Machine-learning estimates, not calculations

ML-predicted r2SCAN gives Al migration by the interstitial mechanism in SrTiO3 [I4/mcm] (tetragonal, charge +3) a migration barrier of 0.89 eV.
ML-predicted r2SCAN gives Fe hopping via vacancies in ZrO2 [P21/c] (monoclinic, on Zr's site, paired with a vacancy of Zr, charge 0) a rate-limiting migration barrier of 2.98 eV.
estimated r2SCAN gives interstitial Cr atoms, q = +2 in monoclinic HfO2 a diffusion barrier of 2.89 eV.
estimated r2SCAN predicts that interstitial sulfur diffusion in Si2N2O [Cmc21] (orthorhombic, charge +2) has a migration energy of 0.99 eV.
ML-predicted r2SCAN gives Hf_Si with a neighbouring V_Si [+4] in SiC [F-43m] (3C) a hopping barrier for long-range diffusion of 5.09 eV.
ML-predicted HSE06 gives vacancy-assisted C on O sites (with V_O) with charge 0 in quartz-type GeO2 a migration barrier of 3.13 eV.
estimated r2SCAN predicts that Sc(i) in charge state +3 in InGaAs2 (ordered zinc-blende) has an activation energy for migration of 1.21 eV.
ML-estimated HSE06 gives Ta_i [+5] in YF3 (orthorhombic) a hopping barrier for long-range diffusion of 2.6 eV.
surrogate r2SCAN gives N_S with a neighbouring V_S carrying total charge +3 in ZnS [F-43m] (zinc-blende) a migration energy of 1.68 eV.
estimated r2SCAN gives vanadium migration by the interstitial mechanism in YOF [R-3m] (rhombohedral, charge +3) a migration barrier of 1.66 eV.
ML-predicted r2SCAN predicts that vacancy-assisted Nb on Cd sites (with V_Cd) [+1] in CdTe [F-43m] (zinc-blende) has a rate-limiting migration barrier of 1.51 eV.
ML-HSE06 predicts that vacancy-assisted Zr on Zn sites (with V_Zn) [0] in ZnTe (zinc-blende) has a diffusion barrier of 1.52 eV.